Task: estimate the ML-DFT-r2SCAN result for amorphous Fe57B28Si15 (remark: a learned potential made the glass; the modulus is about 15% above a fully relaxed glass's).
Answer: tensile modulus 203 GPa

Q: What does ML-r2SCAN+rVV10 give for amorphous Fe50Zn50 oxide (remark: a learned potential made the glass)?
A: The tensile modulus is 93 GPa.

Task: estimate the ML-r2SCAN+rVV10 result for a-(ZrO2)0.77(CaO)0.23 (remark: a learned potential made the glass).
Answer: tensile modulus 121 GPa

Q: What does ML-r2SCAN+rVV10 give for a-(GeO2)0.43(SiO2)0.304(P2O5)0.152(B2O3)0.114 (remark: a learned potential made the glass)?
A: The tensile modulus is 50.9 GPa.

Q: What does ML-r2SCAN+rVV10 give for a-(HfO2)0.56(TeO2)0.44 (remark: a learned potential made the glass)?
A: The tensile modulus is 80 GPa.

Q: What does ML-r2SCAN+rVV10 give for a-Si89N11 (at.%, 2.321 g/cc) (remark: a learned potential made the glass)?
A: The tensile modulus is 121 GPa.

Task: estimate the ML-r2SCAN+rVV10 result for amorphous Si60Ni27Nb13 oxynitride with 5% N (remark: a learned potential made the glass).
Answer: tensile modulus 73 GPa

Task: estimate the ML-DFT-r2SCAN result for Zr48Co13B39 amorphous alloy (at.%) (remark: a learned potential made the glass; the modulus is about 15% above a fully relaxed glass's).
Answer: tensile modulus 148 GPa

Q: What does ML-r2SCAN+rVV10 give for amorphous Al2O3–B2O3–BaO (63.6 mol% Al2O3, 18.2 mol% B2O3, 18.2 mol% BaO) (remark: a learned potential made the glass)?
A: The tensile modulus is 99 GPa.

Task: estimate the ML-r2SCAN+rVV10 result for a-B58Si29H13 (1.946 g/cc) (remark: a learned potential made the glass).
Answer: tensile modulus 118 GPa

Task: estimate the ML-r2SCAN+rVV10 result for a-(ZnO)0.595(SiO2)0.214(In2O3)0.101(Ga2O3)0.089 (remark: a learned potential made the glass).
Answer: tensile modulus 92 GPa

Q: What does ML-r2SCAN+rVV10 give for a-Ge6As11Te43Se40 (at.%) (remark: a learned potential made the glass)?
A: The tensile modulus is 16.6 GPa.

Q: What does ML-r2SCAN+rVV10 give for amorphous Hf49Zn28Ge23 oxide (remark: a learned potential made the glass)?
A: The tensile modulus is 115 GPa.

Task: estimate the ML-DFT-r2SCAN result for Fe58Ni20Ga5B17 amorphous alloy (at.%) (remark: a learned potential made the glass; the modulus is about 15% above a fully relaxed glass's).
Answer: tensile modulus 152 GPa

Q: What does ML-r2SCAN+rVV10 give for a-Sb23Te49Se28 (at.%) (remark: a learned potential made the glass)?
A: The tensile modulus is 19.9 GPa.

Q: What does ML-r2SCAN+rVV10 give for amorphous Zr74B26 oxynitride with 19% N (remark: a learned potential made the glass)?
A: The tensile modulus is 128 GPa.